Machine-learning estimates for real and hypothetical materials (not calculations)

Calculations on V on O-terminated diamond(001) with ML-r²SCAN with HSE06 band edges (remark: this method failed a lab check) yield a Schottky barrier height for electrons of 2.86 eV. With ML-r²SCAN with HSE06's shift, we obtain for amorphous silicon yttrium oxynitride (Y/(Si+Y) = 0.2, N/(N+O) = 0.81) (remark: a learned potential made the glass; this method failed a lab check) an estimated Tauc band gap of 4.30 eV. Calculations on Ru3W on amorphous SiO2 with ML-r²SCAN (remark: a learned potential made the glass) yield a work per unit area to separate the interface without relaxation of 1.01 J m⁻². With ML-r²SCAN, we obtain for Re4IrN in P-6m2 a G-modulus of 234 GPa. Calculations on GaAs(001) contacted by HfAl3 with ML-r²SCAN yield an interface energy E_int of 0.90 J m⁻². Calculations on Mg-site Li (Li_Mg) in SrMgSbF in P4/nmm with ML-r²SCAN with HSE06 band edges (remark: further charges may be stable) yield a (-1/0) acceptor level above the valence band of 0.03 eV. Calculations on Ga2O3(0001) (corundum structure) covered by Cu(001) with ML-r²SCAN+rVV10 with HSE06 band edges yield a Schottky barrier height for electrons of 1.61 eV. With ML-r²SCAN, quasi-harmonic to first order, we obtain for Ca6MoWO12 in P2 a mean linear thermal expansion coefficient at 300 K from r2SCAN of 9.1 ppm/°C. With ML-r²SCAN+rVV10 with HSE06 band edges, we obtain for monolayer ZrS2 on Mo(110) (remark: this method failed a lab check) a Schottky barrier height for electrons of 0.55 eV. With ML-r²SCAN, we obtain for Sn/Sc site exchange in antiperovskite Sc3SnC (charge: 0) a site-exchange energy for two neighboring atoms of 6.44 eV. Calculations on the (001) facet of Cs2K6Cd4SnPb3 in Pm with ML-r²SCAN yield a r2SCAN-calculated adsorption energy E_ads for N2 of 0.91 eV. Calculations on the Na(100)/Ca2SiO4(010) interface with ML-r²SCAN+rVV10 with HSE06 band edges (remark: this method failed a lab check) yield a Schottky barrier height for electrons of 1.11 eV. Calculations on an As(0001) contact to single-layer GaS with ML-r²SCAN+rVV10 with HSE06 band edges (remark: this method failed a lab check) yield a Schottky barrier height for electrons of 0.76 eV. With ML-r²SCAN, we obtain for Ni2Pd3 in P-3m1 a room-temperature resistivity of 4.48 μΩ·cm. Calculations on the (30-1) facet of SrLa4Si3O13 in C2/m with ML-r²SCAN yield a surface energy per unit area of 1.00 J m⁻². With ML-r²SCAN, we obtain for MoNi3 on InAlAs2(110) an interface energy E_int of 0.88 J m⁻². With ML-r²SCAN, we obtain for a neutral O vacancy (V_O) in Sc8O in P42/mnm (O-rich limit) a formation enthalpy of 6.60 eV. With ML-r²SCAN+rVV10, we obtain for C8H11F5O3 in P-1 a valence-band hole effective mass of 13.5 mₑ. Calculations on CrGeTe3 in Fdd2 with ML-r²SCAN+rVV10 yield an estimated E_gap of 0.00 eV. Calculations on GdCrCl6 in C2 with ML-r²SCAN+U+rVV10 yield an effective mass of electrons of 6.8 mₑ. Calculations on interstitial H in KCuGaF6 in P21/c (in the growth that favours it most) with ML-r²SCAN with HSE06 band edges (remark: further charges may be stable) yield a formation energy (EF = Eg/2) of 0.79 eV. With ML-r²SCAN+rVV10, we obtain for the (001) facet of Mg2SnS4 in P4122 (from the bulk band edges) an ionization potential (IP) of 6.44 eV. Calculations on augelite (Al2(PO4)(OH)3) with ML-r²SCAN yield a high-frequency dielectric constant ε∞ of 2.52. Calculations on the (001) surface of La2InAlO6 in P21/c (from the bulk band edges) with ML-HSE06 yield an ionization potential (IP) of 5.98 eV. With ML-r²SCAN+rVV10, we obtain for Mo2N(001) (anti-anatase type) covered by Al(001) (remark: this method failed a lab check) an interfacial work of separation of 2.88 J m⁻². With ML-r²SCAN, we obtain for Ti7NbC8 in Fm-3m (remark: without LO-TO splitting) a highest Γ-point phonon frequency of 731 cm-1. Calculations on Ge/Fe site exchange in Fe9GaGe2 in P63/mmc (charge: 0) with ML-r²SCAN yield a site-exchange energy for two neighboring atoms of 0.75 eV. With ML-r²SCAN, we obtain for the (21-1) facet of Ca2CuTeO6 in P21/c an ionization potential (IP) of 5.93 eV. With ML-DD-RSH-CAM, we obtain for Cl on O's site in Ac2LuScO6 in R-3 (remark: further charges may be stable) a (-1/0) acceptor level above the valence band of 6.42 eV. With ML-r²SCAN, we obtain for SrCaTe3 in P21/c an estimated E_gap of 0.99 eV. Calculations on Ni0.87Nb0.08P0.05 metallic glass with ML-r²SCAN (remark: a learned potential made the glass) yield a density (d) of 8.86 g/cc. Calculations on the ZnSnSb2(110)/BaTiF6(01-12) interface with ML-r²SCAN+rVV10 with HSE06 band edges yield a VBM of ZnSnSb2 relative to BaTiF6 of 5.93 eV.